Estimates from a network trained on simulations for materials that may not exist

We ran ML-r²SCAN on Pr3NdSi2S3O7 (space group I41/amd) and found that its ε∞ is 4.76.
When Pr₆AlGa₂N₃O₉ (space group I4mm) is calculated with ML-r²SCAN, the ε∞ is 5.43.
When Cd₂TiO₄ (space group I422) is calculated with ML-HSE, the ε∞ is 4.57.
We ran ML-r²SCAN on Cd₂OSe (space group Pna2₁) and found that its ε∞ (r2SCAN) is 7.03.
When HfO(NO₃)₂ (space group P2₁/m) is calculated with ML-HSE, the ε∞ is 2.62.
We ran ML-HSE on NaMoSi₂O₆ (space group C2/c) and found that its ε∞ is 3.06.
We ran ML-r²SCAN on alpha-BaB₂O₄ and found that its ε∞ is 2.62.
When C8H20N2O9 (space group C2/c) is calculated with ML-HSE, the ε∞ is 2.32.
When Ca2Lu6MgGe3Se3O15 (space group P-1) is calculated with ML-r²SCAN, the ε∞ (r2SCAN) is 4.42.
We ran ML-HSE on Sr6ScAl(BS3)6 (space group R-3) and found that its ε∞ is 4.68.
When Sb2Si7 (space group P-1) is calculated with ML-r2SCAN and r2SCAN+rVV10, the ε∞ is 12.3.
When MgSr₂O₄ (space group I4₁/amd) is calculated with ML-HSE, the ε∞ is 3.23.
When DyMg14HC7O29 (space group P3221) is calculated with ML-HSE, the ε∞ is 2.71.
We ran ML-HSE on RbRaYWO₆ (space group F4̄3m) and found that its ε∞ is 4.19.
When NdRhTeO6 (space group Cmce) is calculated with ML-r²SCAN, the ε∞ is 4.95.
When Ti₂V₂Pb₅O₁₅ (space group P3̄m1) is calculated with ML-HSE, the ε∞ is 5.90.
When Sr₈Sb₄OF₂ (space group I4/mmm) is calculated with ML-HSE, the ε∞ is 6.60.
We ran ML-HSE06, on the structure from r2SCANh on LiAlSnS₄ (space group Imma) and found that its electronic contribution to the relative permittivity at the HSE06 level is 5.58.
We ran ML-HSE on Ag2HgS2 (space group P43212) and found that its ε∞ is 7.12.
When Cd₅CaTe₆ (space group I4₁/a) is calculated with ML-r2SCAN and r2SCAN+rVV10, the ε∞ is 8.2.
We ran ML-r²SCAN on CsTlP₂S₆ (space group R32) and found that its ε∞ (r2SCAN) is 4.54.
We ran ML-r²SCAN on YSiF7 (space group Pmmn) and found that its ε∞ (r2SCAN) is 2.08.
When Sc₂SSe₂ (space group Fddd) is calculated with ML-r²SCAN, the ε∞ (r2SCAN) is 8.2.
We ran ML-r²SCAN on gittinsite (CaZrSi₂O₇) and found that its ε∞ (r2SCAN) is 3.17.
When PuTiO₃Cl (space group C2/m) is calculated with ML-HSE, the ε∞ is 4.43.
When Ta₃In₃AgBPb₂F₂₆ (space group I4/mmm) is calculated with ML-r²SCAN, the ε∞ is 2.52.
When Na₂BeGeO₄ (space group P2₁/c) is calculated with ML-r²SCAN, the ε∞ is 2.68.
When Hg₂SiSe₄ (space group I4̄2m) is calculated with ML-r²SCAN, the ε∞ (r2SCAN) is 7.81.
We ran ML-HSE on ZrSn4O10 (space group P-1) and found that its ε∞ is 4.01.
When Ag₂MgO₄ (space group I4₁/amd) is calculated with ML-r2SCAN+U and HSE06, the ε∞ is 5.27.
When CaGeVO₄ (space group Pnma) is calculated with ML-r2SCAN+U and HSE06, the ε∞ is 3.49.
We ran ML-r²SCAN on DyH₂PbBr₄Cl (space group P2₁/c) and found that its ε∞ (r2SCAN) is 4.03.